Surrogate-model predictions

Calculations on Im-3m Nb (110)/P3_121 BiPO4 (10-10) with ML-estimated r2SCAN+rVV10 (remark: this method failed a lab check: work of separation) yield a work of separation of 2.15 J/m2.

With ML-estimated r2SCAN+rVV10, we obtain for F-43m BeTe(111)A on Fm-3m Mg2Sn(111) a work of separation of 0.78 J/m2.

With ML-estimated r2SCAN+rVV10, we obtain for Pm-3m AuZn (111)/P6_3/mmc Cr2AlC (0001) a work of separation of 3.72 J/m2.

With ML-estimated r2SCAN+rVV10, we obtain for Fd-3m LiGa (100)/C2/m Ni3Sn4 (001) a work of separation of 1.56 J/m2.